Surrogate-model predictions

When P6/mmm ThNi2(10-11) on Pm-3m Mg3NF3(100) is calculated with ML-estimated r2SCAN+rVV10 (remark: this method failed a lab check: work of separation), the ideal work of separation (W_sep) is 1.2 J/m2.

We ran ML-estimated r2SCAN+rVV10 on the tetragonal PbClF(001)/rhombohedral Cs2O(10-14) interface and found that its ideal work of separation (W_sep) is 0.37 J/m2.

When the cubic LaPb3(110)/monoclinic BiSe2(100) interface is calculated with ML-estimated r2SCAN+rVV10 (remark: this method failed a lab check: work of separation), the ideal work of separation (W_sep) is 1.31 J/m2.

We ran ML-estimated r2SCAN+rVV10 on V-terminated V2AlC(0001) with a Pd(001) overlayer (remark: this method has passed no lab check, and failed one on pairs that react) and found that its separation work is 5.22 J/m2.

We ran ML-estimated r2SCAN+rVV10 on the rhombohedral Ni3S2(10-11)/rhombohedral PdCoO2(0001) interface and found that its ideal work of separation (W_sep) is 3.27 J/m2.

We ran ML-estimated r2SCAN+rVV10 on the rhombohedral Y2C(0001)/CsCl-type NdCd(111) interface and found that its ideal work of separation (W_sep) is 1.82 J/m2.

We ran ML-estimated r2SCAN+rVV10 on the AlB2-type ThNi2(10-10)/marcasite-type NiSb2(110) interface and found that its ideal work of separation (W_sep) is 3.67 J/m2.

When the rhombohedral NaNO3(0001)/SiO2(101) (I-42d) interface is calculated with ML-estimated r2SCAN+rVV10, the ideal work of separation (W_sep) is 1.64 J/m2.

We ran ML-estimated r2SCAN+rVV10 on P6/mmm ZrB2(0001) on R-3m AgInO2(11-20) (remark: this method failed a lab check: work of separation) and found that its ideal work of separation (W_sep) is 4.09 J/m2.

We ran ML-estimated r2SCAN+rVV10 on the cubic ScAl3(100)/L12 NbIr3(100) interface and found that its ideal work of separation (W_sep) is 6.56 J/m2.

We ran ML-estimated r2SCAN+rVV10 on the tetragonal NbTe4(100)/γ-AgI(110) interface (remark: this method failed a lab check: work of separation) and found that its ideal work of separation (W_sep) is 0.39 J/m2.

When the tetragonal MoSi2(101)/monoclinic Y2GeO5(20-1) interface is calculated with ML-estimated r2SCAN+rVV10 (remark: this method failed a lab check: work of separation), the ideal work of separation (W_sep) is 1.36 J/m2.